Estimated by a model fitted to DFT

At the estimated HSE06 level, substitutional Y on the Ga sublattice paired with a Ga vacancy in wurtzite GaN (remark: shallow levels aren't counted) shows a location of ε(-2/-3) above the valence band edge of 2.21 eV.

According to ML-HSE06, La occupying one Hf site and the Hf vacancy side by side in m-HfO2 (remark: shallow levels aren't counted) has a transition level above valence band (-1/-3) of 2.14 eV.

At the ML-predicted HSE06 level, a nearest-neighbor pair of a vacancy on the O site and O replacing a Ga atom in β-Ga2O3 (remark: shallow levels aren't counted) shows a +2/+1 level, VBM-referenced of 1.77 eV.